Estimates from a network trained on simulations for known or invented materials (not calculations):

We ran ML-r2SCAN on amorphous W57La32Zr11 (remark: a learned potential made the glass) and found that its density is 11.29 g/cm³.